# A fitted model's guesses

Task: estimate the ML-HSE06 + SOC result for Zn0.875Cd0.125Se/GaAs0.5P0.5 on GaAs(001) (remark: this method failed a lab check).
Answer: valence-band edge of Zn0.875Cd0.125Se above that of GaAs0.5P0.5 -0.69 eV

Task: estimate the ML-r2SCAN result for Zr5Te4 on Si (110).
Answer: interface energy E_int 0.67 J m-2

Q: What does ML-r2SCAN+rVV10 give for the PbSe2 (110) surface (#140)?
A: The surface energy σ is 0.44 J m-2.

Q: What does ML-r2SCAN with HSE06 band edges give for the F_i defect in CrErF6 (#149) (remark: further charges may be stable; 4f levels left out)?
A: The (1−/0) defect level above the top of the valence band is 2.11 eV.

Task: estimate the ML-r2SCAN+rVV10 result for melt-quenched amorphous aluminum yttrium lanthanum titanium oxide (Y/(Al+Y+La+Ti) = 0.16, La/(Al+Y+La+Ti) = 0.13, Ti/(Al+Y+La+Ti) = 0.09) (remark: a learned potential made the glass).
Answer: Young modulus 121 GPa

Q: What does ML-r2SCAN give for a Pt3Si/a-Al2O3 stack (remark: a learned potential made the glass; this method failed a lab check)?
A: The eWF is 5.08 eV.

Task: estimate the ML-r2SCAN result for the Hf4BaN6 (100) surface (#11).
Answer: IP 1.62 eV

Q: What does ML-r2SCAN+rVV10 give for 1L ZrSe2 supported on Ta2Se?
A: The rigid work of separation is 0.41 J m-2.

Task: estimate the ML-r2SCAN+rVV10 result for 1L PtTe2 supported on NbN (100).
Answer: rigid work of separation 1.33 J m-2

Q: What does ML-HSE06 + SOC give for InP/GaSb0.5625As0.4375, coherently strained to (110)-oriented In0.125Al0.875Sb (remark: this method failed a lab check)?
A: The valence-band edge of InP above that of GaAs0.4375Sb0.5625 is -0.68 eV.

Q: What does ML-HSE06 give for the BaGe6N8 (010) surface (#44) (from the bulk band edges)?
A: The IP is 6.46 eV.

Q: What does ML-r2SCAN+rVV10 give for RhSc2MgTe6 (#1)?
A: The enthalpy of formation is -0.98 eV/atom.

Task: estimate the ML-r2SCAN result for the Va_N^0 defect in MoCd3N4 (#31) (N-rich growth conditions).
Answer: formation energy E_f 1.67 eV

Task: estimate the ML-r2SCAN result for Sn2MgAu2 (Immm).
Answer: plasma frequency 6.80 eV

Q: What does ML-r2SCAN give for the Al2Rh3Ti (111) surface (#129)?
A: The surface energy σ is 2.19 J m-2.

Task: estimate the ML model of a dielectric-dependent hybrid + SOC result for β-In0.5Al1.5O3/β-Al0.75In0.5Ga0.75O3, coherently strained to (010)-oriented β-Al0.75Ga1.25O3 (remark: this method failed a lab check).
Answer: conduction-band edge of β-Al0.75In0.5Ga0.75O3 above that of β-Al1.5In0.5O3 -0.90 eV